A fitted model's guesses for known or invented materials (not first-principles results):

bilayer ScBr3 | ML-r2SCAN+rVV10 (remark: this method failed a lab check) | work of separation: 0.179 J/m²